Surrogate-model predictions

monoclinic ZrO2, complex of the H_i defect and the C-on-Zr substitution at nearest-neighbour separation | estimated HSE06 (remark: shallow levels aren't counted) | charge transition level (+2/+1) below the conduction band minimum 4.72 eV
HfZrO4 (space group Pc), Sr_Zr-O_i pair, an ordered alloy | ML-predicted HSE06 (remark: shallow levels aren't counted) | ε(-2/-4) measured down from the conduction band edge 3.06 eV
InGaZnO4 (space group P2/m), nearest-neighbor pair of rhenium on the zinc site and niobium in place of one zinc atom, an ordered alloy | ML-HSE06 (remark: shallow levels aren't counted) | +5/+4 thermodynamic level below the CBM 1.46 eV
wurtzite AlN, nearest-neighbour configuration of one Mg atom in place of a host Al atom and one Sr atom in place of a host Al atom | surrogate HSE06 (remark: shallow levels aren't counted) | CBM-referenced depth of ε(0/-1) 4.42 eV
diamond, Na at an interstitial site next to substitutional Pd on the C site | estimated HSE06 (remark: shallow levels aren't counted) | E_C − ε(+1/0) 3.54 eV
monoclinic HfO2, nearest-neighbor pair of a Co_i interstitial and Y at a Hf site | surrogate HSE06 (remark: shallow levels aren't counted) | ε(-1/-2) measured down from the conduction band edge 0.39 eV
hexagonal La2O3, Mo substituting for La next to Sn substituting for La | ML-predicted HSE06 (remark: shallow levels aren't counted) | E_C − ε(+4/+3) 3.06 eV
germanium, silicon on the germanium site beside a chlorine atom occupying a germanium site | ML-estimated HSE06 (remark: shallow levels aren't counted) | depth of the +3/+2 level below the CBM 0.74 eV
α-Al2O3, As on O's site next to Y on Al's site | ML-estimated HSE06 (remark: shallow levels aren't counted) | distance of the 0/-1 level below the conduction band 4.31 eV
β-Ga2O3, Fe on Ga's site next to interstitial N | ML-estimated HSE06 (remark: shallow levels aren't counted) | energy of the -1/-2 transition below the conduction band bottom 0.02 eV
rutile SnO2, Mg at a site normally held by Sn in the first coordination shell of N at a site normally held by O | surrogate HSE06 (remark: shallow levels aren't counted) | CBM-referenced depth of ε(+2/+1) 1.31 eV
zinc-blende GaSb, F substituting for Sb and the Sn_Ga substitutional defect on neighbouring sites | ML-predicted HSE06 (remark: shallow levels aren't counted) | charge transition level (+1/-1) below the conduction band minimum 0.34 eV